Surrogate-model predictions

compound	functional	remark	interface separation energy [J m⁻²]
ZrC (100) (Fm-3m)/Sc5Si3 (10-10) (P63/mcm) junction	ML-r2SCAN+rVV10	-	2.3
Pt2Te3 (0001) (R-3m)/SrPd5 (10-10) (P6/mmm) junction	ML-r2SCAN+rVV10	-	1.7
LuS (100) (Fm-3m)/Li3N (10-10) (P6/mmm) junction	ML-r2SCAN+rVV10	this method failed a lab check: work of separation	1.4
ThRh3 (100) (Pm-3m)/TaS2 (0001) (P63/mmc) junction	ML-r2SCAN+rVV10	-	2.6
Fd-3m YIr2(110) on P63/mmc Ta2GaC(0001)	ML-r2SCAN+rVV10	-	5.3
P6/mmm CoSn(0001) on P-421m BaTe3(100)	ML-r2SCAN+rVV10	this method failed a lab check: work of separation	1.7
TiSe2 (0001) (P-3m1)/LiO (0001) (P63/mmc) junction	ML-r2SCAN+rVV10	this method failed a lab check: work of separation	0.5
Pt2Si3 (10-10) (P63/mmc)/LaS (100) (Fm-3m) junction	ML-r2SCAN+rVV10	-	1.7